BSc(AsO₄)₂ [#119] | ML-HSE06 hybrid DFT | estimated bandgap 5.82 eV
BaLi₂SiSe₄ [#121] | ML-r2SCAN meta-GGA | heat of formation -1.42 eV atom⁻¹
LaTi₂N₃ [#186] | ML-r2SCAN, quasi-harmonic to first order | mean linear thermal expansion coefficient at 300 K from r2SCAN 8.0 ppm/°C
ZrCo2Pt [P4/mmm] | ML-r2SCAN meta-GGA | Drude plasma energy ħΩ_p 3.95 eV
Sr3Ba8In3 [C2/m] | ML-r2SCAN meta-GGA | Drude plasma energy ħΩ_p 1.14 eV
a-B₂₈.₉Si₁₃.₆O₃₁.₆N₂₅.₉ | ML-r2SCAN+rVV10 (remark: a learned potential made the glass) | dens. 2.15 g/cm³
single-layer HfSe₂/TaSe₂ interface | ML-r2SCAN+rVV10 | unrelaxed work of adhesion 0.26 J m⁻²
CsK2UF8 [I4/mmm], (112) surface, from the bulk band edges | ML-HSE06 hybrid DFT | ionization potential 7.45 eV
a-Sb-S (9 at.% S, balance Sb) | ML-r2SCAN+D3 (remark: a learned potential made the glass) | energy of formation per atom -0.01 eV atom⁻¹
Zr5Sn3N [P63/mcm], (11-22) surface | an ML model of the study of adsorption in HSE06+D4 (starting from r2SCAN's structures) | energy of adsorption of oxygen from D4-corrected HSE06 -3.00 eV
Na₃Co₇O₁₄ [#8] | ML-HSE06 hybrid DFT | electronic dielectric constant 5.69
Hg2Ge2AsP3 [C2], Hg migration by the interstitial mechanism, charge: 2, path: the easiest | ML-HSE06 on a learned potential's paths | migration energy barrier 0.56 eV